Estimates, from a fitted model

# ML-estimated forbidden gap [eV]; ML-estimated bulk modulus [GPa]
tetragonal As$_2$O$_9$P$_3$ [P4bm, no. 100] | 5.0 25
Cs$_4$CuI$_{12}$Sb$_2$ | 1.2 13
NaIO$_{2.85}$S$_{0.15}$ | 4.1 33
H$_{24}$MgRe$_2$Sr$_4$ | 3.4 36
PbBi$_{1.8}$Zn$_{0.2}$Te$_4$ | 0.24 37
As$_2$O$_3$Se$_2$ | 2.4 18
NaH6CBrN2O2 | 5.4 17
K$_9$O$_{24}$Y$_{13}$ | 5.8 90
BaB1.98Ga0.02S4 | 3.6 32
Zr2AgPdF8.8Cl2.2 | 2.5 30
B$_9$CsO$_{15}$Sr | 6.0 44
Br$_2$C$_4$N$_4$PtRb$_2$ | 3.6 14
rhombohedral Sb$_2$SeSn$_2$Te$_4$ [R-3m, no. 166] | 0.51 37
H$_2$Ni$_{0.99}$Hg$_{0.01}$O$_2$ | 3.4 55
Ni$_{0.8}$Fe$_{0.2}$Cl$_2$ | 3.1 26
LiTiAg3S4 | 2.1 41